hcp Er(0001) on a cubic MnS(100) substrate; ML-r²SCAN+rVV10 (remark: this method failed a lab check); ideal work of separation (W_sep) 2.20 J/m^2
tetragonal Cu2ZnSiTe4(110) on a cubic CaO(100) substrate; ML-r²SCAN+rVV10 (remark: this method failed a lab check); ideal work of separation (W_sep) 0.53 J/m^2
cubic GaP(110) on a hexagonal WSe2(0001) substrate; ML-r²SCAN+rVV10 (remark: this method failed a lab check); ideal work of separation (W_sep) 0.27 J/m^2
tetragonal Zn3P2(001) on a triclinic HfZrO4(001) [baddeleyite (001)] substrate; ML-r²SCAN+rVV10 (remark: this method failed a lab check); ideal work of separation (W_sep) 0.84 J/m^2